Machine-learning estimates, not calculations

When Ag occupying one Ga site immediately neighbouring K occupying one In site in crystalline InGaZnO4, with Ga and Zn ordered in rows is calculated with ML-predicted HSE06 (remark: shallow levels aren't counted), the transition level above valence band (-3/-4) is 2.29 eV. We ran estimated HSE06 on a complex of La at a Ti site and a N atom at an interstitial site in rutile TiO2 in P42/mnm (remark: shallow levels aren't counted) and found that its transition level above valence band (+4/+3) is 0.28 eV.